Estimates, from a fitted model

Importantly, the ML-estimated melting point of Mn3AgAs2 (space group Pnma) is 1229 K.
Importantly, the ML-estimated melting point of RbAsCl4 is 881 K.
Importantly, the ML-estimated melting point of As3Cl5 is 312 K.
Importantly, the ML-estimated melting point of Ti2Er7 is 1172 K.